Neural-network predictions for possibly hypothetical materials (not first-principles results):

## junction between AlAs and Ge0.9375Sn0.0625, strained to In0.0625Al0.9375P (001)
ML-HSE06 with spin–orbit coupling results
remark: this method failed a lab check
conduction-band offset (Ge0.9375Sn0.0625 minus AlAs): 0.14 eV

## tetragonal BaIr2Ge2 [I4/mmm]
ML-DFT (r2SCAN) results
ρ(300 K): 22.8 μΩ-cm

## rhombohedral TlZn3GaO6 [R3m]
ML-hybrid DFT (HSE06) results
predicted electronic band gap: 1.95 eV

## zircon-type yttrium orthovanadate, Mg_Y center, in the growth that favours it most
ML-r2SCAN with HSE06 band edges results
remark: further charges may be stable
defect formation energy E^f for a mid-gap Fermi level: 1.53 eV

## amorphous Se0.79Ge0.12Ga0.09
ML-r2SCAN+rVV10 results
remark: a learned potential made the glass
mass density ρm: 4.31 g/cc

## monoclinic Cr3Se2S2 [C2/m]
ML-DFT (r2SCAN) results
bulk modulus K: 73 GPa

## amorphous As62C29Li9 oxide
ML-r2SCAN+rVV10 results
remark: a learned potential made the glass
mass density ρm: 3.71 g/cc

## orthorhombic PdAu3In [Cmcm]
ML-DFT (r2SCAN) results
plasma frequency: 6.53 eV

## SrGa2Si2O8 [P21/c]
ML-DFT (r2SCAN) results
E_f: -2.78 eV per atom

## amorphous Sn0.36Zn0.35Ga0.29Ox
ML-r2SCAN+rVV10 results
remark: a learned potential made the glass
Young's modulus E: 116 GPa

## orthorhombic potassium metathioborate [Pna21]
ML-DFT (r2SCAN) results
clamped-ion permittivity ε∞ computed with the r2SCAN functional: 3.99

## monoclinic AgCdBeInTe4 [P21]
ML-DFT (r2SCAN) results
mh*: 0.57 m_e

## BaZnOS(001) deposited on MoSe2(0001)
ML-r2SCAN+rVV10 results
remark: this method failed a lab check
interfacial work of separation: 0.37 J/m2

## amorphous Mg0.91H0.09 (2.526 g/cm3)
ML-r2SCAN+rVV10 results
remark: a learned potential made the glass
formation energy relative to the pure elements: 0.15 eV per atom

## rhombohedral KHf3N4 [R3m]
ML-DFT (r2SCAN) results
bulk modulus K: 164 GPa

## orthorhombic GdTcO3(100) surface [Pnma]
ML-DFT (r2SCAN) results
ionization potential: 4.08 eV